1. Sc$_{4}$Ba$_{3}$O$_{9}$ (space group R$\bar{3}$m), tantalum dopant on a barium site: ML-r2SCAN with HSE06 band edges (remark: further charges may be stable) acceptor ionization energy (0/−1) 4.34 eV
2. Ca$_{2}$SCl$_{2}$ (space group P$\bar{3}$m1): ML-r2SCAN+rVV10 incompressibility 27.5 GPa